ML-r2SCAN gives AlGa2RhS6 (C2/c, no. 15) a Debye temp. of 421 K.
ML-r2SCAN+U predicts that CuK2F5 (C2/m, no. 12) has an E-modulus of 49.4 GPa.